Machine-learning estimates, not calculations

At the ML-estimated HSE06 level, the nearest-neighbour pair of an extra Mn atom between lattice sites and interstitial Cu in diamond cubic Si in Fd-3m shows a E_B (neutral) of 0.87 eV.